Surrogate-model predictions

- wurtzite GaN (space group P63mc), C_N-Hf_Ga pair: surrogate HSE06 binding energy (positive if they attract) (C_N(0) + Hf_Ga(+1) → C_N–Hf_Ga(+1)) 0.03 eV
- cubic GaAs, W at a site normally held by Ga as a nearest neighbour of F on the As sublattice: ML-estimated HSE06 binding energy (positive if they attract) (F_As(0) + W_Ga(+1) → F_As–W_Ga(+1)) 1.44 eV
- monoclinic ZrO2, Ca on Zr's site next to In on Zr's site: estimated HSE06 complex binding energy for total charge -3 -0.27 eV
- tetragonal SrTiO3, Mn_Ti substitution paired with a Sc atom occupying a Ti site: ML-estimated HSE06 binding energy for Mn_Ti(+2) + Sc_Ti(-1) → Mn_Ti–Sc_Ti(+1) 0.05 eV